Please note that all values here are machine-learned estimates of the indicated method's results, not actual calculations or measurements. Some random noise has been added.

The estimated HSE06 result for the E_bind (neutral defects, isolated defects minus complex) of the gold–lithium complex (Au_Si–Liᵢ) in zinc-blende SiGe (F-43m, cubic, ordered alloy) is 1.2 eV.
Based on estimated HSE06, the total cluster binding energy for the vacancy-centred N2Zn2V cluster in diamond-cubic Ge (Fd-3m) (remark: all defects neutral) is estimated at 5.09 eV.
Within the estimated HSE06 approximation, the E_bind (neutral pair from neutral constituents, positive if bound) for Sc on Ge's site next to interstitial S in zinc-blende SiGe (F-43m, an ordered alloy) takes the value 2.0 eV.
Within estimated HSE06, the pair binding energy for neutral pair from neutral constituents (positive if bound) for Cd on Si's site next to interstitial Al in diamond cubic Si (Fd-3m) comes to about 2.0 eV.
For the pair binding energy (> 0 is attractive) for neutral pair from neutral constituents of the Au_Ge-Nb_Si complex in zinc-blende SiGe (long-range-ordered alloy), estimated HSE06 yields about 1.3 eV.
The estimated HSE06 number for the pair binding energy (> 0 is attractive) for neutral defects of the P-Ag pair (P_Ge–Ag_i) in Ge is about 0.44 eV.
For reference, the estimated HSE06 pair binding energy for neutral defects (energy released on pairing) for an As dopant on a Si site neighboring a Ca dopant on a Ge site (AsSi–CaGe) in zinc-blende Si0.5Ge0.5 (an ordered alloy) is 2.1 eV.
Result for the (Mn_{i}–Sc_{Si}) defect complex in diamond cubic Si (Fd-3m, cubic), estimated HSE06 level, E_bind for neutral defects (positive means attraction): 2.17 eV.
[estimated HSE06] The pairing energy (neutral defects, positive means attraction) for the selenium–nickel complex (Se_Si–Ni_i) in zinc-blende Si0.5Ge0.5 (atomically ordered alloy) is 0.6 eV.
Result for F at an interstitial site trapped by a vacancy decorated with one Se on adjacent substitutional sites in α-germanium, estimated HSE06 level, sequential binding energy (energy with which the preformed neutral cluster holds one further neutral interstitial): 1.7 eV.
For the H_i defect attached to the Be2V complex in diamond cubic Si (Fd-3m), we find the estimated HSE06 attachment energy (one extra neutral interstitial joining a neutral cluster, positive if bound) to be 2.65 eV.
When the complex formed by Ca at a substitutional site and F in an interstitial position in Si (elemental silicon) is treated with estimated HSE06, the complex binding energy for neutral pair from neutral constituents (positive if bound) is about 2.4 eV.
[estimated HSE06] The association energy (energy released on pairing) for neutral pair from neutral constituents for a C(i)-Sn(Ge) pair in diamond-cubic germanium is about 0.1 eV.
Estimated HSE06 pairing energy (positive means attraction) for neutral defects for a substitutional vanadium impurity paired with a substitutional Ni impurity in diamond cubic Si: 1.8 eV.
In the estimated HSE06 description of substitutional aluminum complexed with substitutional carbon in α-germanium, the binding energy (positive if they attract) (between neutral defects) is about 0.7 eV.
According to estimated HSE06, the interstitial trapping energy for diamond-cubic germanium containing an interstitial Cl atom attached to a vacancy decorated with four S on adjacent substitutional sites (remark: all defects neutral) equals about 2.3 eV.
If you need the trapping energy (energy released when the neutral cluster binds one more neutral interstitial) for the Sc interstitial bound to a vacant site bordered by four Se in substitutional positions in Si-I, estimated HSE06 gives 1.35 eV.
With the estimated HSE06 functional, the vacancy-dopant cluster binding energy (amount by which the neutral cluster lies below all its isolated neutral parts) for a vacancy with one Te and two Ga on neighbouring lattice sites in diamond-cubic germanium (Fd-3m, no. 227) works out to 3.7 eV.
